## P63/mcm Zr5Si3(0001) on R-3m NiCl2(0001)
ML-r²SCAN+rVV10 with HSE06 band edges results
remark: this method failed a lab check
ΦBn: 1.24 eV

## Im-3m Mo(110) grown on Pnma Sb2S3(101), fit 2
ML-r²SCAN+rVV10 results
remark: this method failed a lab check
work of separation (WoS): 2.76 J/m^2